Estimated by a model fitted to DFT

ML-predicted HSE06 predicts that the Al-on-Si substitution in the first coordination shell of substitutional Sn on the C site in 4H-SiC (remark: shallow levels aren't counted) has a ε(0/-1) − E_V of 1.62 eV.

surrogate HSE06 gives the As_O-V_Ga complex in β-Ga2O3 (C2/m) (remark: shallow levels aren't counted) a +2/+1 level relative to the VBM of 2.52 eV.

ML-estimated HSE06 predicts that the P_Si-F_i pair in hafnon, HfSiO4 (remark: shallow levels aren't counted) has a thermodynamic charge transition level (+1/0) from the valence band of 0.99 eV.

estimated HSE06 gives a nearest-neighbor pair of a N_O substitution and Li substituting for Mg in rock-salt MgO (remark: shallow levels aren't counted) a transition level above valence band (+2/0) of 1.08 eV.